Surrogate-model predictions

film of C2/m CuAl(10-1) on Im-3m Nb(111) by ML-r2SCAN+rVV10 => work of separation 4 J/m²
film of Fm-3m Mg2Ge(111) on I4/mmm Bi2O2Te(103) by ML-r2SCAN+rVV10 => work of separation 1 J/m²
Fm-3m Rb2PtCl6(100) on P4/mmm TlAlF4(001) by ML-r2SCAN+rVV10 => work of separation 0.2 J/m²
film of Immm V3B4(001) on Fm-3m Ca(100) by ML-r2SCAN+rVV10 => work of separation 1.7 J/m²